# Learned estimates of DFT results for possibly hypothetical materials

Calculations on triclinic C15H14BrNO4 (space group P1, No. 1) with ML-r2SCAN yield a B0 of 11.0 GPa.